1. RbSr2ZrMn2F13 in P-1: ML-DFT-HSE06 predicted bandgap 5.36 eV
2. SnNiNbO5 in P-1: ML-DFT-HSE06 predicted bandgap 2.12 eV
3. YGaSn9B2O18 in C2: ML-DFT-HSE06 predicted bandgap 2.68 eV
4. Mg3MnH7 in P63/mmc: ML-DFT-HSE06 predicted bandgap 3.47 eV
5. Si3(PO4)2F3·7H2O in P-1: ML-DFT-HSE06 predicted bandgap 7.05 eV
6. Rb2N8Se3S2 in I4/mmm: ML-DFT-HSE06 predicted bandgap 2.46 eV
7. C14H19NTe4S in P21: ML-DFT-HSE06 predicted bandgap 2.18 eV
8. HAlHfO4 in Pnma: ML-DFT-HSE06 predicted bandgap 6.48 eV
9. K3Li2P2At2Au3 in C2/c: ML-DFT-HSE06 predicted bandgap 1.66 eV
10. YCuOTe in C2/c: ML-DD-RSH-CAM with spin-orbit coupling predicted bandgap 2.15 eV
11. Sc3GeSe2 in Immm: ML-DFT-HSE06 predicted bandgap 0.00 eV
12. Ra2SrGa6O12 in R-3m: ML-DFT-HSE06 predicted bandgap 4.49 eV
13. SrSO4 in P6422: ML-GW (G0W0@r2SCAN) predicted bandgap 9.22 eV
14. Nb3WS8 in R3m: ML-DFT-HSE06 predicted bandgap 0.00 eV
15. RbBaLaWO6 in F-43m: ML-DFT-HSE06 predicted bandgap 4.02 eV
16. Na5Ac3O8 in R-3m: ML-DFT-HSE06 predicted bandgap 2.40 eV